ML estimates for possibly hypothetical materials (not calculations):

Crystal & Symmetry & Functional & Remark & Result \\
\hline
amorphous Bi17Te48Se35 & - & ML-r²SCAN+rVV10 & a learned potential made the glass & formation energy 0.0 eV atom⁻¹ \\
Cu12GaIn3S16Sn4 & C2/c & ML-DFT-r2SCAN & - & electron effective mass 0.5 m0 \\
crystalline Ta3AuN4 on amorphous ZrO2 & - & ML-DFT-r2SCAN & a learned potential made the glass; this method failed a lab check & EWF 4.4 eV \\
As4CdHgSi2 & Pc & ML-DFT-HSE06 & - & predicted VBM–CBM gap 1.1 eV \\